Output of a DFT surrogate for real and hypothetical materials:

1. O12Y5Zr2 (space group C2/m, No. 12), (11-2) facet: ML-r2SCAN specific surface energy 0.92 J/m^2
2. Ca7KN8Ni8 (space group P4/mmm, No. 123), (111) facet: ML-r2SCAN specific surface energy 1.13 J/m^2
3. NRuSc3 (space group Pm-3m, No. 221), (110) facet: ML-r2SCAN specific surface energy 1.55 J/m^2
4. Mg2Sn2Y (space group P4/nmm, No. 129), (112) facet: ML-r2SCAN specific surface energy 0.50 J/m^2